# Approximate values from a learned model (not first-principles results)

When neutral V_Cu in Cu3In (space group I4/mmm) (Cu-rich growth conditions) is calculated with ML-r²SCAN, the defect formation enthalpy ΔHf is 0.31 eV.

When a neutral O vacancy in Nb3Fe3O11 (space group Pn-3) (O-rich) is calculated with ML-r²SCAN, the defect formation enthalpy ΔHf is 4.61 eV.

We ran ML-r²SCAN on a neutral Se vacancy in K3SbSe4 (space group Cmc21) (Se-rich) and found that its defect formation enthalpy ΔHf is 0.88 eV.

We ran ML-r2SCAN+rVV10 on neutral V_Se in InAs2Se3 (space group P-3m1) (Se-rich growth conditions) and found that its defect formation enthalpy ΔHf is 1.33 eV.

When a neutral Sc vacancy in ScZn2Hg8Ge3Te16 (space group P21/m) (Sc-rich) is calculated with ML-r2SCAN+rVV10, the defect formation enthalpy ΔHf is 4.35 eV.

We ran ML-r²SCAN on neutral V_Ge in PbCuGe4O10 (space group P4/ncc) (Ge-rich growth conditions) and found that its defect formation enthalpy ΔHf is 7.79 eV.

When neutral V_O in scheelite-type lanthanum arsenate (O-rich growth conditions) is calculated with ML-r²SCAN, the defect formation enthalpy ΔHf is 2.82 eV.

We ran ML-r²SCAN on a neutral Te vacancy in Mg8TeS7 (space group F-43m) (Te-rich) and found that its defect formation enthalpy ΔHf is 3.49 eV.

We ran ML-r²SCAN on neutral V_Pd in AcPd3Be2 (space group P6/mmm) (Pd-rich growth conditions) and found that its defect formation enthalpy ΔHf is 2.52 eV.

We ran ML-r²SCAN on neutral V_O in Nb4O5 (space group Cmmm) (O-rich growth conditions) and found that its defect formation enthalpy ΔHf is 5.26 eV.

When neutral V_Ge in FeMnGe (space group P-62m) (Ge-rich growth conditions) is calculated with ML-r²SCAN, the defect formation enthalpy ΔHf is 1.61 eV.

We ran ML-r²SCAN on neutral V_Ni in Mn3Ni (space group Cmmm) (Ni-rich growth conditions) and found that its defect formation enthalpy ΔHf is 2.10 eV.

We ran ML-r²SCAN on neutral V_Au in AuAl2 (purple plague) (space group Immm) (Au-rich growth conditions) and found that its defect formation enthalpy ΔHf is 2.56 eV.

When neutral V_Mg in Mg5N4 (space group R-3m) (Mg-rich growth conditions) is calculated with ML-r²SCAN, the defect formation enthalpy ΔHf is 3.67 eV.

We ran ML-r²SCAN on neutral V_S in Ag12Si2S5 (space group R-3m) (S-rich growth conditions) and found that its defect formation enthalpy ΔHf is 1.72 eV.

We ran ML-r²SCAN on a neutral N vacancy in LaAlN2 (space group P4/nmm) (N-rich) and found that its defect formation enthalpy ΔHf is 2.62 eV.

We ran ML-r²SCAN on neutral V_B in Ti5Si3B (space group P63/mcm) (B-rich growth conditions) and found that its defect formation enthalpy ΔHf is 1.01 eV.

We ran ML-r²SCAN on a neutral Zr vacancy in ZrSbS4 (space group C2/m) (Zr-rich) and found that its defect formation enthalpy ΔHf is 6.68 eV.

When neutral V_S in Sc2InS4 (space group Cmcm) (S-rich growth conditions) is calculated with ML-r²SCAN, the defect formation enthalpy ΔHf is 2.24 eV.

When neutral V_Ca in Ca4Bi23 (space group Pm-3n) (Ca-rich growth conditions) is calculated with ML-r²SCAN, the defect formation enthalpy ΔHf is 2.43 eV.

When neutral V_S in Ca2Fe2S5 (space group Pc) (S-rich growth conditions) is calculated with ML-r2SCAN+rVV10, the defect formation enthalpy ΔHf is 1.98 eV.

We ran ML-r²SCAN on neutral V_Pd in Y3Mg3PdSc2 (space group P-62m) (Pd-rich growth conditions) and found that its defect formation enthalpy ΔHf is 2.54 eV.

When neutral V_Ir in IrAl2 (space group Pnma) (Ir-rich growth conditions) is calculated with ML-r²SCAN, the defect formation enthalpy ΔHf is 3.22 eV.

When neutral V_Nb in Nb3Ir (space group I-4) (Nb-rich growth conditions) is calculated with ML-r²SCAN, the defect formation enthalpy ΔHf is 2.89 eV.